Surrogate-model predictions

Within ML-predicted r2SCAN+rVV10, SnSe(100) [Pnma] with a rhombohedral RbYS2(10-14) overlayer is found to have a W_sep of 0.5 J/m².
Within ML-predicted r2SCAN+rVV10, orthorhombic ZnSiN2(010) with an orthorhombic Ta5B6(010) overlayer (remark: this method failed a lab check: work of separation) is found to have a W_sep of 2.67 J/m².
Within ML-predicted r2SCAN+rVV10, rhombohedral RbSmO2(10-14) with an orthorhombic TlAgTe(100) overlayer is found to have a W_sep of 0.57 J/m².
hexagonal YCu5(11-21) with an α-Ga(111) overlayer was studied in ML-predicted r2SCAN+rVV10, where its W_sep equals 2.68 J/m².
Within ML-predicted r2SCAN+rVV10, hexagonal TaSi2(10-10) with a tetragonal HfH2(112) overlayer is found to have a W_sep of 3.7 J/m².
Within ML-predicted r2SCAN+rVV10, ε-ZnO2H2(001) with a B2 HoRh(110) overlayer (remark: this method failed a lab check: work of separation) is found to have a W_sep of 2.04 J/m².
Within ML-predicted r2SCAN+rVV10, rock-salt NaI(110) with a cubic DyH2(110) overlayer (remark: this method failed a lab check: work of separation) is found to have a W_sep of 0.45 J/m².
trigonal ZrTe2(0001) with an orthorhombic Zr3AlN(021) overlayer was studied in ML-predicted r2SCAN+rVV10, where its W_sep equals 1.54 J/m².
MoSi2-type TaNi2(001) with a hexagonal MoC(10-11) overlayer was studied in ML-predicted r2SCAN+rVV10, where its W_sep equals 4.32 J/m².
Within ML-predicted r2SCAN+rVV10, cubic K2SnCl6(100) with a cubic ZrN(100) overlayer (remark: this method failed a lab check: work of separation) is found to have a W_sep of 0.44 J/m².
Within ML-predicted r2SCAN+rVV10, I4/mmm SrGa4(101) on R-3m PtCoO2(01-12) is found to have a W_sep of 2.13 J/m².
Within ML-predicted r2SCAN+rVV10, antiperovskite Ti3InN(111) with a hexagonal Nb2GaC(0001) overlayer is found to have a W_sep of 4.11 J/m².
Within ML-predicted r2SCAN+rVV10, rhombohedral LaAlO3(10-14) with a cubic ZrIr3(110) overlayer (remark: this method failed a lab check: work of separation) is found to have a W_sep of 2.12 J/m².
Within ML-predicted r2SCAN+rVV10, P63/mmc La(0001) on F-43m ErAuSn(110) (remark: this method failed a lab check: work of separation) is found to have a W_sep of 2.37 J/m².
hexagonal YGa2(11-20) with an orthorhombic HfTe5(010) overlayer was studied in ML-predicted r2SCAN+rVV10, where its W_sep equals 1.06 J/m².
B20 PdGa(110) with an AlB2-type ThNi2(10-10) overlayer was studied in ML-predicted r2SCAN+rVV10, where its W_sep equals 3.74 J/m².
cubic Na2Se(111) with a cubic ZrMo2(111) overlayer was studied in ML-predicted r2SCAN+rVV10 (remark: this method failed a lab check: work of separation), where its W_sep equals 1.13 J/m².
Within ML-predicted r2SCAN+rVV10, tetragonal MgF2(101) with a tetragonal CrO2(110) overlayer (remark: this method failed a lab check: work of separation) is found to have a W_sep of 0.87 J/m².
Within ML-predicted r2SCAN+rVV10, Pm-3m ThTe(100) on C2/c Bi2Se3O10(100) (remark: this method failed a lab check: work of separation) is found to have a W_sep of 7.27 J/m².
Within ML-predicted r2SCAN+rVV10, Fm-3m TiN(100) on P4/nmm BiOBr(001) (remark: this method failed a lab check: work of separation) is found to have a W_sep of 0.55 J/m².
Within ML-predicted r2SCAN+rVV10, cubic V3Sn(100) with a hexagonal Cd(0001) overlayer is found to have a W_sep of 2.08 J/m².
Within ML-predicted r2SCAN+rVV10, I4/m Ti5Te4(110) on R-3m GeSb2Te4(0001) (remark: this method failed a lab check: work of separation) is found to have a W_sep of 0.37 J/m².
Within ML-predicted r2SCAN+rVV10, Cmcm YSi(111) on Fm-3m Ca(111) is found to have a W_sep of 1.47 J/m².
Within ML-predicted r2SCAN+rVV10, rhombohedral RbDyO2(0001) with a tetragonal SnO2(101) overlayer is found to have a W_sep of 0.61 J/m².
Within ML-predicted r2SCAN+rVV10, cubic SrPd2(111) with a L10 MnPt(101) overlayer is found to have a W_sep of 2.34 J/m².
rutile IrO2(100) with a cubic Co2MnSi(110) overlayer was studied in ML-predicted r2SCAN+rVV10, where its W_sep equals 3.15 J/m².
Within ML-predicted r2SCAN+rVV10, orthorhombic FeAl3Si2(001) with a hexagonal Ti(0001) overlayer is found to have a W_sep of 3.99 J/m².
Fm-3m Cu(110) on I4/mmm CaO2(001) was studied in ML-predicted r2SCAN+rVV10 (remark: this method failed a lab check: work of separation), where its W_sep equals 2.51 J/m².
cubic FeNi3(111) with a hexagonal Zr5Al3C(0001) overlayer was studied in ML-predicted r2SCAN+rVV10, where its W_sep equals 3.84 J/m².
Within ML-predicted r2SCAN+rVV10, bcc V(110) with a tetragonal Ir3Si(110) overlayer is found to have a W_sep of 6.63 J/m².
cubic Cu3NbS4(100) with a cubic ZnS(100) overlayer was studied in ML-predicted r2SCAN+rVV10, where its W_sep equals 1.11 J/m².
Cu(111)/Sr-terminated SrSnO3(010) was studied in ML-predicted r2SCAN+rVV10 (remark: this method failed a lab check: a work of adhesion's change between two substrates), where its W_sep equals 1.07 J/m².